Estimates, from a fitted model

# ML-estimated E_g [eV]; ML-estimated compression modulus [GPa]
Ga$_{1.6}$Mn$_{0.4}$O$_{3}$ = 3.29 181
Fe(BrO$_{3}$)$_{3}$ = 2.47 33.0
LiInGeS$_{4}$ = 3.23 32.2
La(CuS)$_{3}$ = 1.64 74
Rb₂TaCuTe₄ = 1.53 15.1
LiZnBSe3 = 3.09 47.7
O24Sm13Y3 = 5.00 143
K$_{2}$In$_{3}$AgS$_{6}$ = 2.28 33.1